crystal & symmetry & system & functional & remark & result \\
\hline
amorphous 79SiO2·21HfO2 & - & - & ML-r2SCAN+rVV10 & a learned potential made the glass & Young's modulus 70 GPa \\
amorphous Sr0.42Si0.42Sc0.16O0.879N0.414 & - & - & ML-r2SCAN & a learned potential made the glass & estimated gap with tail states 2.91 eV \\
ZrVSi on a SiGe(100) substrate & - & - & ML-r2SCAN with HSE06 band edges & this method failed a lab check & electron barrier 0.50 eV \\
AgSnSbSe3 & P3m1 & - & ML-r2SCAN+rVV10 & - & shear modulus 18.4 GPa \\
rhombohedral Y2In3N5 (11-20) surface & R3m & - & ML-r2SCAN & - & surface energy 1.38 J/m² \\
amorphous Ge73H17O10 at 1.950 g/cm³ & - & - & ML-r2SCAN+rVV10 & a learned potential made the glass & formation energy 0.01 eV/atom \\
amorphous Ge50As10S29Se11 & - & - & ML-r2SCAN+rVV10 & a learned potential made the glass & Young's modulus 39.7 GPa \\
monoclinic RuSn6 (10-1) surface & P2_1/m & - & ML-RPBE & - & adsorption energy of Cl by RPBE -0.67 eV \\
rhombohedral Y2CaPdO6 (10-11) surface & R-3 & - & ML-RPBE & - & adsorption energy of O by RPBE 2.12 eV \\
Pd3Ta on amorphous Al2O3 with 4.5 O/nm² between them & - & - & ML-r2SCAN & a learned potential made the glass & unrelaxed work of separation 2.53 J/m² \\
triclinic Nb2MoO6(SeO4)2 & P-1 & - & ML-r2SCAN+rVV10 & - & shear modulus 41.5 GPa \\
Ba3NiTi2O8 & P-3m1 & - & ML-HSE06 & - & electronic permittivity 3.77 \\
TiN(001) on a Bi2O3(010) (bismite type) substrate & - & - & ML-r2SCAN+rVV10 with HSE06 band edges & - & electron barrier 0.55 eV \\
orthorhombic La3BiSe6 & Cmc2_1 & neutral vacant selenium site (Va_Se), Se-rich & ML-r2SCAN & - & formation energy 2.13 eV \\
amorphous Si23S77 & - & - & an ML model of a learned potential & - & density 1.79 g/cm³ \\
orthorhombic K3Y(BO3)2 & Pnnm & - & ML-PBEsol+U & - & electronic permittivity 2.82 \\
orthorhombic Ag2CdGeS4 & Pmn2_1 & nitrogen on the sulfur site (N_S) & ML-r2SCAN with HSE06 band edges & further charges may be stable & transition level above valence band (0/-1) 0.73 eV \\
orthorhombic Rb2Ce2S5 & Cmce & lithium on the cerium site (Li_Ce), at the allowed chemical potentials that minimize its formation energy & ML-r2SCAN+rVV10 with HSE06 band edges & further charges may be stable & formation energy with Fermi level in mid gap 1.66 eV \\
single-layer ZrSe2 in contact with CuZn(110) & - & - & ML-r2SCAN+rVV10 & - & unrelaxed work of separation 0.69 J/m² \\
orthorhombic Au3SiN4 (110) surface & Pmn2_1 & - & ML-r2SCAN & - & surface energy 0.53 J/m² \\
rhombohedral La4Al24Cu3Sn9 & R-3 & - & ML-r2SCAN & - & estimated band gap 0.00 eV \\
tetragonal LaErO3 & P4_122 & 300 K & ML-r2SCAN & - & isotopically pure lattice thermal conductivity 4.9 W/(m K) \\
monoclinic Ba2SrGe9Te12 & P2_1/m & - & ML-HSE06 & - & estimated band gap 1.07 eV \\
amorphous Ge30As29Se8S33 & - & - & ML-r2SCAN+D3 & a learned potential made the glass & estimated gap without tail states 1.57 eV \\
tetragonal SrNiGa2 & P4/mmm & - & ML-r2SCAN & - & bulk modulus 58 GPa \\
Mo2N on a 6H-SiC(0001) substrate & - & - & ML-r2SCAN & - & interface energy 1.11 J/m² \\
film of a-LaO0.91N0.39 on InGaAs2 & - & - & ML-r2SCAN with hybrid band edges & a learned potential made the glass; this method failed a lab check & electron barrier 1.60 eV \\
monoclinic Li4MnPdO6 & C2 & - & ML-r2SCAN+U & - & shear modulus 73 GPa \\
rhombohedral HgMgSbI & R-3m & - & ML-r2SCAN+rVV10 & - & estimated band gap 0.73 eV \\
P-3m1 ThCu2P2(0001) on P-3m1 Tm2O2S(0001) & - & - & ML-r2SCAN+rVV10 with HSE06 band edges & 4f levels left out & valence offset (film less substrate) 1.75 eV \\
cubic InGa7Sb8 & F-43m & copper interstitial defect (Cu_i) & an ML model of the study of a defect (r2SCAN+rVV10, against HSE06's band edges) & further charges may be stable & defect's formation energy in mid-gap, under the growth that favours it 1.25 eV \\
Bi2SiO5 & Cmc21 & - & ML-G0W0 with spin-orbit coupling & - & estimated band gap 4.25 eV \\